Calculated results with some random noise added

{"formula": "baddeleyite-type hafnia", "case": "copper-magnesium pair (Cu_i–Mg_Hf)", "xc": "approximate HSE06", "transition level above valence band (+2/+1) [eV]": -0.26}
{"formula": "cubic scandia", "case": "hydrogen-silicon pair (H_i–Si_Sc)", "xc": "approximate HSE06", "transition level above valence band (0/-2) [eV]": 5.67}
{"formula": "ordered Hf0.5Zr0.5O2", "sg": "Pc, monoclinic", "case": "strontium-strontium pair (Sr_Hf–Sr_Hf), an ordered alloy", "xc": "approximate HSE06", "remark": "the host may rearrange around Sr_Hf–Sr_Hf(0)", "transition level above valence band (0/-2) [eV]": 1.49}
{"formula": "gallium antimonide-I", "case": "vacancy-silicon pair (V_Sb–Si_Sb)", "xc": "approximate HSE06", "remark": "Si_Sb–v_Sb(-2) can rearrange into a lower defect; the host may rearrange around Si_Sb–v_Sb(-2); Si_Sb–v_Sb can rearrange into a lower defect", "transition level above valence band (0/-2) [eV]": 0.19}
{"formula": "sapphire (aluminum oxide)", "case": "copper-calcium pair (Cu_i–Ca_Al)", "xc": "approximate HSE06", "remark": "the host may rearrange around Ca_Al–Cu_i(-2)", "transition level above valence band (0/-2) [eV]": 7.2}
{"formula": "hexagonal gallium(III) nitride", "case": "fluorine-cadmium pair (F_i–Cd_Ga)", "xc": "approximate HSE06", "remark": "Cd_Ga–F_i can rearrange into a lower defect", "transition level above valence band (0/-1) [eV]": 1.46}
{"formula": "sinoite (disilicon dinitride oxide)", "case": "vacancy-carbon pair (V_O–C_N)", "xc": "approximate HSE06", "transition level above valence band (0/-1) [eV]": 2.66}
{"formula": "bixbyite indium(III) oxide", "sg": "Ia-3, cubic", "case": "hydrogen-tungsten pair (H_i–W_In)", "xc": "approximate HSE06", "transition level above valence band (+4/+3) [eV]": 2.22}